Machine-learning estimates, not calculations

crystal, case, method, result
ferroelectric orthorhombic HfO2, complex of Mg in place of one Hf atom and Sn at a Hf site, ML-estimated HSE06, pair binding energy (Mg_Hf(+1) + Sn_Hf(0) → Mg_Hf–Sn_Hf(+1)) 0.43 eV
α-Al2O3, first-neighbour pair formed by a single N interstitial and one F atom in an interstitial position, ML-estimated HSE06, binding energy of the complex formed via F_i(0) + N_i(+2) → F_i–N_i(+2) 1.41 eV